Within ML-r2SCAN, a-Si$_{31.6}$La$_{4.7}$O$_{50.3}$N$_{13.4}$ (remark: a learned potential made the glass) is found to have a predicted band gap including tail states of 3.5 eV.
a-SiSbSe (atomic ratio Si:Sb:Se = 27:24:49) was studied in ML-HSE06 (remark: a learned potential made the glass), where its predicted electronic band gap ignoring tail states equals 2.0 eV.
a-GaGeTe (atomic ratio Ga:Ge:Te = 12:32:56) was studied in ML-r2SCAN+D3 (remark: a learned potential made the glass), where its predicted electronic band gap ignoring tail states equals 1.0 eV.
Within ML-HSE06, amorphous Al62Th38 oxynitride with 21% N (remark: a learned potential made the glass) is found to have a predicted band gap including tail states of 4.0 eV.
Within ML-HSE06, amorphous Si76Ta24 oxide (remark: a learned potential made the glass) is found to have a predicted band gap including tail states of 5.4 eV.
amorphous Sb9Ge5S86 was studied in ML-r2SCAN+D3 (remark: a learned potential made the glass), where its predicted electronic band gap ignoring tail states equals 2.0 eV.
Within ML-HSE06, a-Si$_{17}$Mg$_{11.9}$Ta$_{7.2}$O$_{63.9}$ (remark: a learned potential made the glass) is found to have a predicted band gap including tail states of 5.2 eV.
Within ML-r2SCAN, amorphous SiO₂–Ta₂O₅–Y₂O₃ (88.3 mol% SiO₂, 7.8 mol% Ta₂O₅, 3.9 mol% Y₂O₃) (remark: a learned potential made the glass) is found to have a predicted band gap including tail states of 4.2 eV.
Within ML-r2SCAN+D3, a-GaSiS (atomic ratio Ga:Si:S = 18:46:36) (remark: a learned potential made the glass) is found to have a predicted electronic band gap ignoring tail states of 1.8 eV.
a-Si$_{26.9}$Al$_{7.2}$Ta$_{3.8}$O$_{38.5}$N$_{23.6}$ was studied in ML-HSE06 (remark: a learned potential made the glass), where its predicted band gap including tail states equals 3.7 eV.
Within ML-HSE06, a-La$_{24.1}$Si$_{12}$Y$_{1.5}$O$_{62.4}$ (remark: a learned potential made the glass) is found to have a predicted band gap including tail states of 5.4 eV.
Within ML-HSE06, a-Al$_{25.2}$La$_{13.2}$Sc$_{4.3}$O$_{44.2}$N$_{13.2}$ (remark: a learned potential made the glass) is found to have a predicted band gap including tail states of 3.9 eV.